Estimates, from a fitted model

Columns: ML-estimated bandgap [electron-volts]; ML-estimated formation enthalpy [eV/atom]; ML-estimated volume per atom V₀ [Å³ per atom]; ML-estimated Debye temperature [K]
Sr2CaCl2O2: 5.7 -3.12 20.2 338
K2Hg(SnSe3)2: 1.9 -0.71 30.6 147
TlAgGeSe3: 1.5 -0.31 26.1 146
LaRh3(BO3)4: 2.4 -2.18 10.32 481
Tl2EuSe0.8S1.2: 1.1 -1.14 28.8 148
ZnO0.96Br0.04: 3.3 -1.79 12.42 405
CuLiSe: 1.8 -0.80 16.35 303
Tl0.7Rb0.3S: 1.7 -0.55 28.4 146